A fitted model's guesses for known or invented materials:

ML-r2SCAN run on Ca3Mo2N6 [Imm2] finished: electron-polaron mass m_pol = 1.77 mₑ